Surrogate-model predictions

At the ML-predicted r²SCAN level, migration of the N_S–V_S pair in zinc-blende ZnS (singly positive) shows a migration barrier of 1.92 eV. At the estimated HSE06 level, Al on Si's site next to interstitial N in 4H-SiC (P63mc) shows a pair binding energy (> 0 is attractive) for Al_Si^× + N_i^• → (Al_Si-N_i)^• of 1.39 eV. At the ML-predicted r²SCAN level, migration of the Se_O–V_O pair in zinc monoxide (doubly positive) shows a migration barrier of 2.02 eV. At the ML-estimated HSE06 level, interstitial H next to interstitial Li in Si2N2O (Cmc21) shows a pair binding energy (> 0 is attractive) for H_i′ + Li_i′ → (H_i-Li_i)′′ of -0.21 eV. According to ML-estimated HSE06, W_Si-Cl_i in hafnium(IV) silicate (I41/amd, #141) (remark: shallow levels aren't counted) has an ε(+2/+3) − E_v of 2.18 eV. At the ML-predicted HSE06 level, interstitial Cl next to interstitial Fe in diamond-cubic Ge (Fd-3m) shows a pair binding energy (> 0 is attractive) for Cl_i^× + Fe_i^× → (Cl_i-Fe_i)^× of 0.59 eV. According to ML-predicted HSE06, S_O-Ni_i in monoclinic gallia has a pair binding energy (> 0 is attractive) for Fermi level at the host's own trapped hole's level of -1.93 eV. At the estimated HSE06 level, Fe on Sc's site next to Si on Sc's site in cubic Sc2O3 (Ia-3) shows a pair binding energy (> 0 is attractive) for neutral defects of 2.43 eV. At the ML-predicted HSE06 level, a complex of an O-site vacancy and an interstitial vanadium atom in alpha-aluminium oxide (remark: shallow levels aren't counted) shows an ε(+1/+2) − E_v of 4.44 eV. At the ML-estimated HSE06 level, Zn on Mo's site next to interstitial Li in 2H-MoS2 (P63/mmc) shows a pair binding energy (> 0 is attractive) for neutral defects of 1.85 eV. At the ML-HSE06 level, Se_F-Si_Ca in fluorite calcium difluoride (remark: shallow levels aren't counted) shows an E_c − ε(-3/-1) of 0.55 eV. At the ML-HSE06 level, N_O-Sc_Si in low quartz (silicon(IV) oxide) shows a pair binding energy (> 0 is attractive) for n-type limit, E_F = E_c of -1.61 eV. At the ML-estimated HSE06 level, Fe on In's site next to interstitial H in zinc-blende InP (F-43m) shows a pair binding energy (> 0 is attractive) for neutral defects of 1.67 eV. According to ML-predicted HSE06, F_O-Cu_i in m-hafnium dioxide has a pair binding energy (> 0 is attractive) for F_O^• + Cu_i^• → (F_O-Cu_i)^•• of -0.09 eV. According to estimated HSE06, Ca_W-Mo_W in 2H-tungsten(IV) sulfide (P63/mmc, #194) has a pair binding energy (> 0 is attractive) for neutral defects of 0.07 eV. At the ML-predicted HSE06 level, Ga_N-V_N in β-trisilicon tetranitride shows a pair binding energy (> 0 is attractive) for Ga_N′′ + V_N′ → (Ga_N-V_N)′′′ of 1.31 eV. According to ML-predicted HSE06, As_Ga-W_In in indium gallium zinc oxide (P2/m, #10) (ordered mixed crystal) has a pair binding energy (> 0 is attractive) for n-type limit, E_F = E_c of 0.08 eV. According to surrogate HSE06, Na_i-Si_i in elemental silicon has a pair binding energy (> 0 is attractive) for E_F = E_v + E_g/2 of 0.38 eV. At the surrogate HSE06 level, Sc on Ga's site next to Y on Ga's site in zinc-blende GaAs (F-43m) shows a pair binding energy (> 0 is attractive) for Sc_Ga^× + Y_Ga^× → (Sc_Ga-Y_Ga)^× of -0.01 eV. According to ML-estimated HSE06, In_Zr-S_O in monoclinic zirconium oxide has a pair binding energy (> 0 is attractive) for neutral defects of 1.62 eV. At the ML-HSE06 level, Ti hopping between interstitial positions in wurtzite beryllium monoxide (net charge 0) shows a migration barrier of 1.22 eV. According to ML-HSE06, O on N's site next to Sn on Al's site in wurtzite AlN (P63mc) has a pair binding energy (> 0 is attractive) for O_N^• + Sn_Al^• → (O_N-Sn_Al)^•• of -0.88 eV. At the ML-estimated HSE06 level, W_Y-V_O in C-type yttrium(III) oxide (remark: shallow levels aren't counted) shows an ε(+3/+4) − E_v of 2.29 eV. According to estimated HSE06, Re_Cu-N_i in cuprite dicopper oxide has a pair binding energy (> 0 is attractive) for n-type limit, E_F = E_c of 0.93 eV.